# Estimates from a network trained on simulations for materials that may not exist

ML-r2SCAN+rVV10 with HSE06 band edges predicts that Br_{Se} in lanthanum(III) selenide (La2Se3) (Fddd) (at the chemical potential limit most favorable to the defect) (remark: further charges may be stable) has an E_form (EF at midgap) of -0.60 eV. ML-r2SCAN with HSE06 band edges predicts that O on F's site in NdB2O4F (P32) (in the growth that favours it most) (remark: further charges may be stable) has an E_form (EF at midgap) of -0.57 eV. ML-r2SCAN with HSE06 band edges predicts that H_{i} in ordered ZnGe0.5Sn0.5P2 (I-4) (at the chemical potential limit most favorable to the defect) (remark: further charges may be stable) has an E_form (EF at midgap) of 1.70 eV. ML-r2SCAN with HSE06 band edges gives N_{O} in indium vanadate (InVO4) (P2/c) (at the chemical potential limit most favorable to the defect) (remark: further charges may be stable) an E_form (EF at midgap) of 3.33 eV. ML-r2SCAN+rVV10 with HSE06 band edges gives O_{Se} in Sr3P2Se8 (P2_1/c) (at the chemical potential limit most favorable to the defect) (remark: further charges may be stable) an E_form (EF at midgap) of 0.55 eV. ML-r2SCAN with HSE06 band edges gives C_{S} in LaCuS2 (P2_1/c) (at the chemical potential limit most favorable to the defect) (remark: further charges may be stable) an E_form (EF at midgap) of 4.70 eV. ML-r2SCAN with HSE06 band edges predicts that V_{Na} in Na3ZrF7 (Cm) (at the chemical potential limit most favorable to the defect) (remark: further charges may be stable) has an E_form (EF at midgap) of -0.81 eV. ML-r2SCAN+rVV10 with HSE06 band edges gives O_{As} in Ba2ZnAs3 (Fdd2) (at the chemical potential limit most favorable to the defect) (remark: further charges may be stable) an E_form (EF at midgap) of 1.72 eV.